Surrogate-model predictions

perovskite Ti3AlC(100) on top of tetragonal TiAl(101) by ML-r2SCAN+rVV10 -> ideal work of separation (W_sep) 3.49 J/m²
cubic PdCu3(100) on top of fcc Ag(111) by ML-r2SCAN+rVV10 -> ideal work of separation (W_sep) 2.89 J/m²
Pm-3m ScAl3(110) on I4/mmm Bi2O2Se(103) by ML-r2SCAN+rVV10 (remark: this method failed a lab check: work of separation) -> ideal work of separation (W_sep) 2.16 J/m²
fcc Al(100) on top of orthorhombic OsP2(101) by ML-r2SCAN+rVV10 (remark: this method failed a lab check: work of separation) -> ideal work of separation (W_sep) 2.53 J/m²
P63/mmc Ru(0001) on I41/amd Sn(110) by ML-r2SCAN+rVV10 -> ideal work of separation (W_sep) 3.08 J/m²
CuPd(110) on SiC(11−20) (4H structure) by ML-r2SCAN+rVV10 (remark: this method failed its lab check) -> separation work 3.08 J/m²
cubic V3Sb(110) on top of cubic ZnSe(110) by ML-r2SCAN+rVV10 (remark: this method failed a lab check: work of separation) -> ideal work of separation (W_sep) 2.72 J/m²
Ta-terminated Ta2AlC(0001) (211 MAX structure)/Ti(0001) interface by ML-r2SCAN+rVV10 (remark: this method has passed no lab check, and failed one on pairs that react) -> separation work 5.05 J/m²
trirutile MgSb2O6(100) on top of tetragonal LaOBr(001) by ML-r2SCAN+rVV10 -> ideal work of separation (W_sep) 0.26 J/m²
orthorhombic Nb2C(100) on top of marcasite-type OsSb2(010) by ML-r2SCAN+rVV10 (remark: this method failed a lab check: work of separation) -> ideal work of separation (W_sep) 2.41 J/m²
B-terminated MgB2(10−14) (aluminium diboride structure)/Bi(0001) interface by ML-r2SCAN+rVV10 (remark: this method has passed no lab check, and failed one on pairs that react) -> separation work 0.74 J/m²
Cmcm YGe(010) on Pnma SrZrO3(010) by ML-r2SCAN+rVV10 (remark: this method failed a lab check: work of separation) -> ideal work of separation (W_sep) 2.41 J/m²